Surrogate-model predictions

surrogate r2SCAN+rVV10 run on Nb2O5(111) deposited on SiO2(110) (I-42d) finished: interfacial work of separation = 1.72 J/m²
surrogate r2SCAN+rVV10 run on P63/mmc CuAlO2(10-10) on I41/amd ScVO4(101) finished: interfacial work of separation = 1.06 J/m²
surrogate r2SCAN+rVV10 run on YB2(11-20) deposited on NbAs(103) finished: interfacial work of separation = 2.05 J/m²
surrogate r2SCAN+rVV10 run on Yb(100) deposited on CaGe2O5(010) (remark: this method failed a lab check: work of separation) finished: interfacial work of separation = 1.14 J/m²